MgZr₂ (space group R3̄m) by ML-r2SCAN → −ε_1/ε_2 at 633 nm 0.15
ZnInF5 (space group C2/c) by ML-r2SCAN shifted to the HSE06 gap → optical absorption coefficient for vertical transitions at a wavelength of 589 nm 0.0 per μm
ZrPdAu (space group Pnma) by ML-r2SCAN → imaginary dielectric function ε_2 (interband only) at 1 eV 16.4
Rb₃Bi₂InS₆ (space group C2/m) by ML-r2SCAN+rVV10 → hole DOS mass m_dh 5.4 m_e
Mn₃Al₈InCo₃Sb (space group P4̄m2) by ML-r2SCAN → ħω_p (max) 3.38 eV
Re₂O₇ (space group P2₁/m) by ML-r2SCAN → Debye temperature θ_D 220 K
SeTi₃Bi₂P₂ (space group P3m1) by ML-r2SCAN → elastic constant C13 52 GPa
Sc₇GeS₅ (space group Cmcm) by ML-r2SCAN → Poisson's ratio (μ) 0.269
HfReMn₄ (space group P3̄m1) by ML-r2SCAN → largest sphere-integrated spin magnetic moment 3.07 μB
ScZr₂TlB₅ (space group R3̄m) by ML-r2SCAN → imaginary dielectric function ε_2 (interband only) at 1.25 eV 21.3
Ca₅Si₅Ir₆Pd₄ (space group P2₁) by ML-r2SCAN → energy of the lowest plasmon mode 15.9 eV
BaLaCuInO5 (space group P-3m1) by ML-r2SCAN → average speed of sound 3.10 km/s
Pd₈InS₂ (space group C2/m) by ML-r2SCAN → average interband ε₂ between 800 and 2500 nm 39.1
SrIrF₆ (space group P1̄) by ML-r2SCAN → zero-point vibrational energy (ZPVE) 50.7 meV per atom
Pb₃O(OH)₂Br₂ (space group C2/m) by ML-r2SCAN → vibrational contribution to the free energy at 298 K 26 meV per atom
La₂ZrGa₂₁Co₁₅ (space group Imm2) by ML-r2SCAN → r.m.s. Fermi speed 2.39 ×10⁵ m/s
Pt5PdP (space group P4/nmm) by ML-r2SCAN → bulk modulus under hydrostatic loading 237 GPa
TaRh₂Ir (space group P4/mmm) by ML-r2SCAN → imaginary dielectric function ε_2 (interband only) at 1 eV 28.8
Sc₃Rh₉Sb₂ (space group I4/mmm) by ML-r2SCAN → imaginary dielectric function ε_2 (interband only) at 2 eV 27.1
Ba2YNbO6 (space group C2/m) by ML-r2SCAN → electron DOS effective mass 1.77 m_e
ordered Mg₀.₇₅Zn₀.₂₅Se (space group P4̄3m), Sr_Mg defect, optimal growth conditions for forming the defect by ML-r2SCAN+rVV10 with HSE06 band edges (remark: further charges may be stable) → E_form at the VBM (q = -1) 5.19 eV
ScMg₃Zn₄ (space group I4/mmm) by ML-r2SCAN → reflectance at 550 nm 65.6 %
UHfZr₂N₄ (space group R3m) by ML-r2SCAN → Debye temperature θ_D 515 K
amorphous iron-copper-boron (71 at.% Fe, 16 at.% Cu and 13 at.% B) by ML-r2SCAN (remark: a learned potential made the glass) → mean bond length 2.515 Å